tetragonal Sc₄CoAl₃ (P4/mmm), (201) surface / ML-r2SCAN+rVV10 / surface energy: 1.80 J/m^2
CaPbAl4O8 (Imm2) / ML-PBE0 (remark: without LO-TO splitting) / highest-frequency Γ mode without LO–TO splitting: 926 cm-1
tetragonal Y₂Rh (I4₁/acd), (114) surface / ML-r2SCAN / work function φ: 3.04 eV
orthorhombic Ca₉Sc₂Zn₄O₁₆ (Pcca) / ML-r2SCAN+U / ε∞: 3.78
alpha-chromium, dilute Ti impurity / ML-r2SCAN / heat of solution with respect to the pure elemental solute: 0.39 eV
Cu7Sn6Bi4Se2 (Fm-3m) / ML-r2SCAN / ΔEf: 0.01 eV/atom
orthorhombic GdZrO₄ (Pbam) / ML-r2SCAN / ΔEf: -3.45 eV/atom
monoclinic Ti₃Nb₂Tl₄Cr₂S₁₆ (Cm) / ML-HSE06+D3 / estimated band gap: 0.65 eV
triclinic C₁₃H₁₁Br₂NO (P1̄), (122̄) surface, from the bulk band edges / ML-r2SCAN+U / E_vac − E_VBM: 5.63 eV
orthorhombic Ba₂Cr₃Cu₃Sb₇Pd (Amm2) / ML-r2SCAN / bare plasma frequency ωpl: 3.26 eV
tetragonal strontium orthostannate (I4/mmm), oxygen vacancy diffusion, ion charge: -2, path: the easiest / ML-HSE06 on a learned potential's paths / migration barrier: 0.46 eV
amorphous Al70Te17Pt13 oxide / ML-r2SCAN with HSE06's shift (remark: a learned potential made the glass; this method failed a lab check) / estimated Tauc bandgap Eg: 4.14 eV
In₀.₉₃₇₅Ga₀.₀₆₂₅As/In₀.₃₁₂₅Al₀.₆₈₇₅As₀.₂₅Sb₀.₇₅ heterojunction, strained to InP₀.₁₈₇₅Sb₀.₈₁₂₅ (001) / ML-HSE06 + spin-orbit coupling (remark: this method failed a lab check) / conduction-band offset (second layer minus the first layer): 1.21 eV
amorphous Al₂O₃-ZrO₂ (44.9 mol% Al₂O₃, balance ZrO₂) / ML-r2SCAN+rVV10 (remark: a learned potential made the glass) / tensile modulus: 148 GPa
orthorhombic ZnAlP₃ (Pnn2), (010) surface / ML-RPBE / E_ads(N) from RPBE: 1.05 eV
monoclinic Na₃Cd₂PdO₆ (C2/m), (001) surface / ML-r2SCAN / work function φ: 3.25 eV